Approximate values from a learned model for possibly hypothetical materials (not first-principles results):

Compound	Symmetry	System	Theory	Result
LiY2Mg2AlB12	Pnma	-	ML-r2SCAN meta-GGA	average sound velocity 6.8 km s⁻¹
Mg3Ni12V	P4/mmm	-	ML-r2SCAN meta-GGA	ε″ (interband, 1 eV) 62
AgCuAu2Sc4	R-3m	-	ML-r2SCAN meta-GGA	intensity reflection coefficient at 550 nm 32 %
RbCuHfSe3	Cmcm	(130) surface	ML-r2SCAN meta-GGA	average surface stress (f_xx + f_yy)/2 (positive in tension) 0.4 N/m